Estimated by a model fitted to DFT

| Formula | Case | Theory | Remark | Energy of the +8/+6 transition below the conduction band bottom [eV] |
|---|---|---|---|---|
| polar orthorhombic HfO2 | nearest-neighbor pair of an O vacancy and a Se atom occupying an O site | surrogate HSE06 | shallow levels aren't counted | 5.83 |